# Surrogate-model predictions for materials that may not exist

- GaAs/In0.0625Al0.5625Ga0.375As0.3125P0.6875 heterojunction on a (001) In0.6875Al0.3125P substrate: ML-HSE06 with spin–orbit coupling (remark: this method failed a lab check) hole barrier from the first layer into the second 0.50 eV
- MoNi3/Si(110) contact, with segregated Be: ML-r2SCAN with HSE06 band edges (remark: this method failed a lab check) electron barrier 0.57 eV
- In0.875Ga0.125As/In0.8125Ga0.1875As0.625P0.375 heterojunction on a (001) In0.375Al0.625As substrate: ML-HSE06 with spin–orbit coupling (remark: this method failed a lab check) electron barrier from the first layer into the second 0.20 eV
- Sc5IrZn4 [P4/mmm, no. 123], pair of Ir_Zn and Zn_Ir antisite defects, charge: 0: ML-DFT-r2SCAN energy to exchange two nearby atoms 0.21 eV
- P2SeO2 [P21/c], (100) surface, from the bulk band edges: ML-DFT-HSE06 ionization potential 6.06 eV
- Al2Zr5N3 (0001) [R-3m, no. 166]: ML-DFT-r2SCAN surface energy 2.05 J/m²
- GdHCl2 [P63/mmc]: ML-r2SCAN+rVV10 bulk modulus 29.7 GPa
- P42/mnm GeO2(100)/C2/c ZnSiO3(110): ML-r2SCAN+rVV10 with HSE06 band edges valence offset (film less substrate) -0.10 eV
- Pm-3n W(110) on P6222 CrSi2(10-10): ML-r2SCAN+rVV10 (remark: this method failed a lab check) work of separation 5.34 J/m²
- a-Ge28Sb27Se45: ML-r2SCAN+rVV10 (remark: a learned potential made the glass) formation energy -0.09 eV/atom
- CrB2/Si(111) contact: ML-r2SCAN with HSE06 band edges (remark: this method failed a lab check) electron barrier 0.58 eV
- Ga2O3 [P-3m1, no. 164], Mg at the Ga position (Mg(Ga)): ML-DFT-HSE06 (remark: further charges may be stable) transition level above valence band (0/-1) 0.82 eV
- Ca2VTe3 [P43212, no. 96]: ML-r2SCAN+U and HSE06 static dielectric constant 12.4
- PaHSeCl [R3m, no. 160]: ML-PBEsol with spin–orbit coupling resistivity at 300 K 98 μΩ cm
- PdZr on amorphous Al2O3 with 4.5 O/nm² between them: ML-DFT-r2SCAN (remark: a learned potential made the glass; this method failed a lab check) effective work function 4.01 eV
- AuAlSi2 [Pm, no. 6]: ML-DFT-r2SCAN formation energy -0.05 eV per atom
- Pd5GaI2 (1 1 6) [I4/mmm, no. 139]: ML-r2SCAN+rVV10 work function 4.80 eV
- a-Ga15Ge6Si79: ML-r2SCAN+D3 (remark: a learned potential made the glass) formation energy -0.48 eV/atom
- SrLaMnSbO6 [Pc, no. 7]: ML-r2SCAN+U bulk modulus 143 GPa
- TiMoB4 [Fmmm, no. 69]: ML-DFT-PBEsol resistivity at 300 K 8.6 μΩ cm
- CdIn5O8 [F-43m]: ML-DFT-r2SCAN shear modulus 42.2 GPa
- MgCdSeTe [Pmn21, no. 31]: ML-DFT-HSE06 estimated band gap 2.27 eV
- amorphous Ta73Ba27 oxide: ML-r2SCAN+rVV10 (remark: a learned potential made the glass) formation energy -3.17 eV/atom
- YGaTeO6 [P-31c, no. 163]: ML-HSE06, on the structure from r2SCAN+U electronic permittivity in HSE06 3.52
- Li2Mn3Ga12Ir3 [Cm], (110) surface: ML-DFT-r2SCAN surface energy 1.10 J/m²
- B6MnSe10 [R-3m, no. 166]: ML-r2SCAN+rVV10 (remark: without LO-TO splitting) highest zone-center phonon frequency 802 cm⁻¹
- CuAsTeSe (01-13) [P3m1, no. 156]: ML-r2SCAN+rVV10 surface energy 0.37 J/m²
- RbZr3N4 (0 0 1) [Pmmm, no. 47]: ML-DFT-r2SCAN surface energy 0.24 J/m²
- CoAl(110) on Mg-ended KMgF3(001) (cubic perovskite structure): ML-r2SCAN+rVV10 (remark: this method failed a lab check) work of separation 0.46 J/m²
- C14H11LiO4 [P-1, no. 2]: ML-DFT-HSE06 estimated band gap 3.57 eV
- Ca3SbMn4O12 [Pm], neutral O vacancy, O-rich: ML-DFT-r2SCAN formation energy 3.24 eV
- 2L-CuSnO2: ML-r2SCAN+rVV10 (remark: this method failed a lab check) work of separation 0.411 J/m²